Machine-learning estimates for real and hypothetical materials:

1. tetragonal LaZr4Sn2Bi2Rh2 (space group P-4m2): ML-r2SCAN modulus of elasticity in shear 44.5 GPa
2. Ruddlesden-Popper Rb2CdCl4, Cu interstitial, growth conditions most conducive to defect formation: ML-r2SCAN+rVV10 with HSE06 band edges (remark: further charges may be stable) formation energy with the Fermi level at midgap 0.64 eV
3. tetragonal Ge (space group I4/mmm), dilute In impurity: ML-r2SCAN solution energy referenced to the solute's elemental chemical potential 0.73 eV
4. tetragonal SrMgBiF (space group P4/nmm): ML-r2SCAN+rVV10 (remark: without LO-TO splitting) maximum zone-center phonon frequency (no LO-TO splitting) 295 cm-1
5. orthorhombic Mo3ScB3 (space group Cmcm), (101) surface: ML-r2SCAN surface energy 2.78 J/m2
6. tetragonal AgCrTe2 (space group I-42d): ML-r2SCAN (remark: without LO-TO splitting) maximum zone-center phonon frequency (no LO-TO splitting) 236 cm-1
7. tetragonal Nb5Te4(100)/tetragonal Y2BiO2(001): ML-r2SCAN+rVV10 (remark: this method failed a lab check) work of separation 1.22 J/m2
8. ScAl2B4 (space group R-3m): ML-r2SCAN estimated VBM–CBM gap 0.00 eV
9. monoclinic DyCuGa (space group C2/m), neutral missing Dy atom, Dy-rich chemical potentials: ML-r2SCAN formation enthalpy 3.25 eV
10. monoclinic Sc3Te2O2 (space group C2/m), (001) surface: ML-r2SCAN+rVV10 surface energy 0.54 J/m2
11. Ta2Ni/AlN(000-1) interface: ML-r2SCAN with HSE06 band edges (remark: this method failed a lab check) n-type Schottky barrier height 2.34 eV
12. trigonal KAl7Si2F30 (space group P-3): ML-r2SCAN CBM effective mass 0.65 mₑ
13. orthorhombic PtZn2Al4 (space group Cmcm), (110) surface: ML-r2SCAN WF 4.25 eV
14. orthorhombic LaMgZn2Au10 (space group Pnma), (100) surface: an ML model of the study of adsorption in HSE06+D4 (starting from r2SCAN's structures) ΔE_ads(CO) at the HSE06-D4 level -0.71 eV
15. tetragonal Mg14NiZnO16 (space group P4/mmm): ML-HSE06 estimated VBM–CBM gap 5.35 eV
16. a-Tb0.7P0.3O1.1N0.47/InGaAs2 interface: ML-r2SCAN with hybrid band edges (remark: a learned potential made the glass; this method failed a lab check; 4f levels left out) band offset CBM(insulator) − CBM(semiconductor) 2.89 eV
17. tetragonal Mg3P (space group I-4): ML-PBEsol electrical resistivity at 300 K 45.5 micro-ohm cm
18. triclinic C24H38N8O8 (space group P-1): ML-r2SCAN+rVV10 hole effective mass mh* 13.1 mₑ
19. BaSr3Be4Si4 (space group P-3m1): ML-r2SCAN B0 55 GPa
20. Mg5Zn9As2O19 (space group P-3m1), As and Mg on each other's sites, charge: 0: ML-r2SCAN antisite pair formation energy (nearby sites) 2.58 eV
21. orthorhombic Ni5Ru14Pt5 (space group Cmmm), (010) surface: ML-r2SCAN surface energy 1.84 J/m2
22. orthorhombic Ni3Cu3Al2 (space group Pmmm): ML-r2SCAN bare plasma frequency ωpl 4.60 eV
23. monoclinic NaMo2O4 (space group C2/c): ML-r2SCAN+U hole effective mass mh* 4.0 mₑ
24. rhombohedral Sc8ZrN6 (space group R-3): ML-r2SCAN+rVV10 B0 140 GPa